Estimates, from a fitted model

ML-estimated Vickers hardness [gigapascals]:
Nb0.13Ti0.87C 30.9
Nb<sub>3</sub>CdS<sub>6</sub> 4.05
NaCl<sub>0.4</sub>F<sub>0.6</sub> 0.388
P<sub>2</sub>S<sub>5</sub> 0.89
Cu<sub>0.87</sub>Pd<sub>1.13</sub> 2.41
Cu<sub>0.005</sub>Ag<sub>0.045</sub>Te<sub>2.9</sub>As<sub>1.9</sub> 1.41
Ce<sub>0.99</sub>La<sub>0.01</sub>Ni<sub>0.8</sub>Bi<sub>2</sub> 2.24
Fe<sub>2</sub>Ir 3.91
CrNiGeRu 5.6
Bi<sub>1.46</sub>Sb<sub>0.54</sub>Pt (Pa-3, No. 205) 5.1
Rh<sub>4</sub>As<sub>3</sub> 6.5
TbFe2Si2 6.8
HfNbP (Im-3m, No. 229) 10.9
SrZnPdPt 3.60
Li3HoSi2 4.26
Gd<sub>2.985</sub>Nd<sub>0.015</sub>Al<sub>1.994</sub>Fe<sub>0.006</sub>Ga<sub>3</sub>O<sub>12</sub> (Ia-3d, No. 230) 14.2